Surrogate-model predictions

| formula | symmetry | system | theory | result |
|---|---|---|---|---|
| wurtzite GaN | P63mc | yttrium substituting for gallium beside yttrium replacing a gallium atom | ML-estimated HSE06 | neutral complex dissociation energy -0.11 eV |
| monoclinic ZrO2 | - | Ca substituting for Zr and one Ni atom in an interstitial position on neighbouring sites | ML-HSE06 | binding energy associated with Ca_Zr(0) + Ni_i(+2) → Ca_Zr–Ni_i(+2) 0.71 eV |
| zircon-type HfSiO4 | - | Sn_Hf-Ti_Hf complex | ML-estimated HSE06 | binding energy, neutral complex from neutral partners -0.02 eV |
| 2H-MoS2 | P63/mmc | In on Mo's site next to Nb on Mo's site | ML-HSE06 | complex binding energy for total charge -1 -0.15 eV |
| zinc-blende SiGe | - | Sb on Si's site next to interstitial K, an ordered alloy | ML-estimated HSE06 | neutral binding energy 0.03 eV |
| rutile TiO2 | - | complex of an Al atom occupying a Ti site and a P atom occupying an O site | ML-HSE06 | fixed-charge binding energy for Al_Ti(-1) + P_O(-1) → Al_Ti–P_O(-2) 0.08 eV |
| diamond | - | nearest-neighbor pair of an extra, interstitial Co atom and a C interstitial | surrogate HSE06 | binding energy at E_F = mid-gap 2.51 eV |
| bixbyite In2O3 | Ia-3 | Co interstitial directly beside one Zn atom in place of a host In atom | estimated HSE06 | pair binding energy for a Fermi level at mid-gap 1.39 eV |
| wurtzite AlN | - | Lu on Al's site next to interstitial C | surrogate HSE06 | defect-pair binding energy for Lu_Al(0) + C_i(0) → Lu_Al–C_i(0) 0.57 eV |
| cuprite Cu2O | - | Hf on Cu's site next to Nb on Cu's site | surrogate HSE06 | neutral-state association energy 0.25 eV |
| α-Al2O3 | R-3c | complex of Ba in place of one Al atom and substitutional K on the Al sublattice | ML-predicted HSE06 | binding energy for Ba_Al(-1) + K_Al(-2) → Ba_Al–K_Al(-3) -0.12 eV |
| alpha-quartz GeO2 | - | substitutional S on the O site in the first coordination shell of the Cu_Ge substitutional defect | surrogate HSE06 | binding energy associated with Cu_Ge(0) + S_O(+1) → Cu_Ge–S_O(+1) 4.35 eV |
| monoclinic HfO2 | - | F_i defect and a single Mn interstitial on neighbouring sites | ML-HSE06 | binding energy of the -1 complex 0.29 eV |
| wurtzite ZnO | - | C_O-Nb_Zn complex | surrogate HSE06 | binding energy (positive if they attract) (between neutral defects) 2.11 eV |
| rhombohedral LaAlO3 | - | Mn_i defect directly beside Zr at a site normally held by Al | estimated HSE06 | stabilization energy of the pair in Zr_Al(+1) + Mn_i(+3) → Zr_Al–Mn_i(+4) -0.31 eV |
| diamond cubic Si | Fd-3m | interstitial Be next to a Cr_i interstitial | surrogate HSE06 | complex binding energy with E_F at mid-gap 0.85 eV |